Estimates from a network trained on simulations.

Q: What does ML-DFT (r2SCAN) give for a dilute Sr solute in Nb (space group Im-3m)?
A: The dissolution energy from the elemental solute is 3.37 eV.